ML estimates for materials that may not exist (not first-principles results):

K2Li2PdO4 [C2/m] by ML-r²SCANh → ΔE_f -1.45 eV per atom
Cu8Ge [I4/mmm] by ML-r²SCAN → bulk elastic modulus 157 GPa
W-Si glass (50 at.% Si, balance W) by ML-r²SCAN (remark: a learned potential made the glass; the modulus is about 15% above a fully relaxed glass's) → elastic modulus 213 GPa
Ni3Be deposited on a-Al2O3 by ML-r²SCAN (remark: a learned potential made the glass; this method failed a lab check) → effective gate work function φ_m,eff 4.46 eV
film of Hf(0001) on CoO-terminated delafossite-type PtCoO2(01−11) by ML-r²SCAN+rVV10 (remark: this method failed a lab check) → ideal work of separation 5.18 J/m²
Si0.56B0.36Al0.08O1.78 glass by ML-r²SCAN+rVV10 (remark: a learned potential made the glass) → per-atom formation energy -2.83 eV per atom
silicon aluminum oxynitride glass (Si0.58Al0.42O1.302N0.325) by ML-r²SCAN (remark: a learned potential made the glass) → zero-frequency dielectric constant 6.51
BaGa2TiO6 [C2/c] by ML-HSE → predicted bandgap 5.25 eV